ML estimates for possibly hypothetical materials (not first-principles results)

ML-r2SCAN meta-GGA run on ScCu6Si2 in P-3m1 finished: ħω_p (r²SCAN) = 5.20 eV